These calculated values have been blurred a little, so none is exact.

In approximate hybrid DFT (HSE06), the E_b (neutral defects, energy cost of separating the pair) associated with B on Ga's site next to Si on As's site in zinc-blende GaAs (F-43m) (remark: B_Ga–Si_As(-1) can rearrange into a lower defect) is about 0.51 eV.
The predicted metastable E_CBM - E(0/+) for a substitutional C impurity at the O site next to a substitutional Nb impurity at the Hf site in monoclinic HfO2, using approximate hybrid DFT (HSE06), is about 2.90 eV.
At the approximate hybrid DFT (HSE06) level, the interfacial segregation energy relative to bulk Si0.5Ge0.5 for Ga in place of Ge or Si at the interface of Si0.5Ge0.5 on Si(110) (1.19×10¹⁴ per cm²) (remark: the alloy is an ordered stand-in) is about 0.06 eV.
Going by approximate r2SCAN+rVV10 with HSE06 band edges, the band offset VBM(film) − VBM(substrate) for an orthorhombic dicalcium stannide (101)/tetragonal CsAgO(100) heterostructure should be 3.45 eV.
Approximate HSE06 (Ansatz, unrelaxed, spin orbit: False) | interstitial Sn in the amorphous film of an a-Ti0.50Si0.50/Si contact (site 1, 4 Ti and 5 Si neighbors, sample 23) | ΔΦ_Bn | -0.23 eV
What does approximate r2SCAN+rVV10 with HSE06 band edges give for the band offset VBM(film) − VBM(substrate) of an orthorhombic platinum dioxide (100)/orthorhombic germanium selenide (100) heterostructure? -1.37 eV.
Property: E(-/+) - E_VBM; system: a vacant O site next to H at an interstitial site in N2OSi2 (Cmc21) (remark: the atom fills the vacancy); approximate PBE0 value: 3.69 eV.
The predicted Schottky barrier height for electrons for Pm-3m TmAu(111) on P-3m1 CaMg2Sb2(10-11) (remark: this method failed a lab check: a barrier's change between two metals on one substrate; 4f levels left out), using approximate r2SCAN+rVV10 with HSE06 band edges, is about 0.71 eV.
Here the metastable E_CBM - E(-/0) for a substitutional Sc impurity at the Ga site next to a Ga interstitial in GaN (remark: the host may rearrange around Sc_Ga–Ga_i(0); the host may rearrange around Sc_Ga–Ga_i(-1)) is given by approximate hybrid DFT (HSE06) as about 0.76 eV.
For F on S's site next to Re on Mo's site in 2H-MoS2 (P63/mmc) (remark: the donor level of Re_Mo is probably too deep), approximate DFT (r2SCAN) gives the E_b ((F(S)-Re(Mo))⁺ formed from F(S)⁰ + Re(Mo)⁺, energy cost of separating the pair) as -0.32 eV.
For a vacancy of O next to interstitial H in MgO (Fm-3m), we find the approximate PBE0 E_b ((Va(O)-H(i))³⁺ formed from Va(O)²⁺ + H(i)⁺, energy cost of separating the pair) to be -0.62 eV.
The table lists the approximate DFT (r2SCAN) 3D migration energy barrier E_m for Au migration by the vacancy mechanism in Ta (Im-3m, bcc, on Ta's site, paired with a vacancy of Ta) as 1.77 eV.
Applied to Sn on Si's site next to interstitial K in alpha-quartz SiO2 (P3221) (remark: the host may rearrange around Sn_Si–K_i(0)), approximate hybrid DFT (HSE06) gives the metastable E(0/+) - E_VBM as 4.64 eV.
Approximate DFT (r2SCAN) | a substitutional C impurity at the Ga site next to a vacant Ga site in GaN | E(-/0) - E_VBM | about 0.64 eV
With the approximate DFT (r2SCAN) functional, the migration barrier along [0 0 1] for W migration by the interstitial mechanism in GeO2 (P3121, α-quartz, charge +2) (remark: r2SCAN's barrier changed by +0.51 eV from the smaller supercell to the larger, so it may not be converged in the cell's size; In r2SCAN a form with the displaced host atom further from the guest, or the host further rearranged, lies up to 0.1 eV below the lowest compact form) works out to about 1.6 eV.
Based on approximate hybrid DFT (HSE06), the E_b (p-type limit, E_F = E_v, energy cost of separating the pair) for Cl on O's site next to F on O's site in wurtzite ZnO (P63mc) is estimated at -0.5 eV.
